Surrogate-model predictions

{"compound": "Hf0.5Zr0.5O2 in hafnia's polar orthorhombic form, with Hf and Zr in alternate (001) planes", "system": "Cr interstitial carrying total charge +1", "method": "surrogate r2SCAN", "hopping barrier for long-range diffusion [eV]": 2.16}
{"compound": "zinc-blende GaSb", "system": "Sr_Ga with a neighbouring V_Ga with charge +2", "method": "ML-r2SCAN", "long-range migration barrier [eV]": 1.94}
{"compound": "GaAs", "system": "mobile interstitial W in charge state +3, zinc-blende", "method": "ML-estimated r2SCAN", "migration barrier [eV]": 1.61}
{"compound": "Si3N4", "space_group": "P63/m", "system": "O_N–V_N complex in the +4 charge state, β-phase", "method": "surrogate HSE06", "kinetic barrier to long-range diffusion [eV]": 3.38}
{"compound": "rhombohedral LiTaO3", "system": "+2 state of Hf atom at an interstitial site", "method": "ML-estimated r2SCAN", "migration enthalpy [eV]": 2.24}
{"compound": "ZnO", "system": "Ti(i) in charge state +4, wurtzite", "method": "ML-predicted r2SCAN", "activation energy for migration [eV]": 1.39}
{"compound": "InGaZnO4", "space_group": "P2/m", "system": "Mn migration by the interstitial mechanism, ordered crystalline, charge +1", "method": "surrogate HSE06", "long-range migration barrier [eV]": 0.51}
{"compound": "BN", "space_group": "P63/mmc", "system": "interstitial Cr carrying total charge 0, hexagonal", "method": "surrogate r2SCAN", "diffusion barrier [eV]": 0.24}
{"compound": "SiC", "system": "Ni_int in the +2 charge state, 4H", "method": "ML-predicted r2SCAN", "migration barrier [eV]": 2.18}
{"compound": "C", "system": "+1 state of Sb atom at an interstitial site, diamond-cubic", "method": "ML-r2SCAN", "diffusion barrier [eV]": 5.68}
{"compound": "SnO2", "space_group": "P42/mnm", "system": "migration of interstitial Bi, rutile, charge +1", "method": "estimated r2SCAN", "rate-limiting migration barrier [eV]": 1.2}
{"compound": "HfO2", "space_group": "P21/c", "system": "interstitial P diffusion, monoclinic, charge +1", "method": "ML-estimated HSE06", "energy barrier for diffusion (excluding formation) [eV]": 2.2}
{"compound": "MgO", "space_group": "Fm-3m", "system": "Cl migration by the interstitial mechanism, rock-salt, charge +3", "method": "estimated HSE06", "migration barrier [eV]": 1.66}
{"compound": "Ge", "system": "Co_Ge–V_Ge pair, q = +2, diamond-cubic", "method": "ML-estimated r2SCAN", "migration energy [eV]": 1.05}
{"compound": "HfSiO4", "space_group": "I41/amd", "system": "interstitial Se diffusion, zircon-type, charge +6", "method": "surrogate r2SCAN", "hopping barrier for long-range diffusion [eV]": 2.05}
{"compound": "ZrO2", "space_group": "P42/nmc", "system": "interstitial Cr atom in charge state +1, tetragonal", "method": "surrogate r2SCAN", "long-range migration barrier [eV]": 2.22}
{"compound": "Si", "space_group": "Fd-3m", "system": "Se_Si with a neighbouring V_Si carrying total charge -2, diamond-cubic", "method": "ML-r2SCAN", "rate-limiting migration barrier [eV]": 1.9}
{"compound": "zinc-blende AlAs", "system": "mobile interstitial Mo, q = +1", "method": "surrogate HSE06", "migration barrier [eV]": 1.58}
{"compound": "CdTe", "space_group": "F-43m", "system": "+2 state of Si_Te + V_Te complex, zinc-blende", "method": "surrogate r2SCAN", "rate-limiting migration barrier [eV]": 1.09}
{"compound": "tetragonal SrTiO3", "system": "diffusing Mo interstitials in charge state +2", "method": "ML-r2SCAN", "activation energy for migration [eV]": 1.78}
{"compound": "zinc-blende ZnS", "system": "Zn-site Hf with an adjacent Zn vacancy [0]", "method": "ML-estimated r2SCAN", "migration barrier [eV]": 1.62}
{"compound": "ZnTe", "space_group": "F-43m", "system": "tin hopping via vacancies, zinc-blende, on Zn's site, paired with a vacancy of Zn, charge 0", "method": "ML-r2SCAN", "migration enthalpy [eV]": 1.5}
{"compound": "TiSi2", "system": "Sc on Si moving with a neighbouring V_Si, C54", "method": "surrogate r2SCAN", "kinetic barrier to long-range diffusion [eV]": 1.43}
{"compound": "AlN", "space_group": "P63mc", "system": "O migration by the interstitial mechanism, wurtzite, charge +2", "method": "ML-HSE06", "kinetic barrier to long-range diffusion [eV]": 2.39}